Surrogate-model predictions

monoclinic HfO2 (P21/c), N on O's site next to interstitial Ni | estimated HSE06 (remark: shallow levels aren't counted) | charge-state transition level (4+/3+) referenced to the VBM: 0.93 eV
3C-SiC (F-43m), Cl on C's site next to interstitial Li | ML-HSE06 (remark: shallow levels aren't counted) | charge-state transition level (4+/3+) referenced to the VBM: 0.77 eV